* As(01-12)/single-layer MoSSe (S side down) contact: ML-r²SCAN+rVV10 energy per unit area to separate the interface into unrelaxed slabs 0.39 J m-2
* AuAl2(111)/single-layer PtTe2 contact: ML-r²SCAN+rVV10 energy per unit area to separate the interface into unrelaxed slabs 0.92 J m-2
* Pt(100)/single-layer MoSe2 contact: ML-r²SCAN+rVV10 energy per unit area to separate the interface into unrelaxed slabs 1.43 J m-2
* monolayer WSe2 on ZrSiS: ML-r²SCAN+rVV10 energy per unit area to separate the interface into unrelaxed slabs 0.31 J m-2
* Al(100)/single-layer MoSi2N4 contact: ML-r²SCAN+rVV10 energy per unit area to separate the interface into unrelaxed slabs 0.30 J m-2
* Td-WTe2/single-layer WSi2N4 contact: ML-r²SCAN+rVV10 energy per unit area to separate the interface into unrelaxed slabs 0.27 J m-2
* NiTe2/single-layer WSSe (S side down) contact: ML-r²SCAN+rVV10 energy per unit area to separate the interface into unrelaxed slabs 0.29 J m-2
* As(0001)/single-layer MoS2 contact: ML-r²SCAN+rVV10 energy per unit area to separate the interface into unrelaxed slabs 0.28 J m-2
* monolayer SnS on HfTe2: ML-r²SCAN+rVV10 energy per unit area to separate the interface into unrelaxed slabs 0.30 J m-2
* Ta(111)/single-layer BiOI contact: ML-r²SCAN+rVV10 energy per unit area to separate the interface into unrelaxed slabs 0.97 J m-2
* HfTe2/single-layer HfSe2 contact: ML-r²SCAN+rVV10 energy per unit area to separate the interface into unrelaxed slabs 0.23 J m-2
* TaSe2/single-layer α-In2Se3 (octahedral In down) contact: ML-r²SCAN+rVV10 energy per unit area to separate the interface into unrelaxed slabs 0.24 J m-2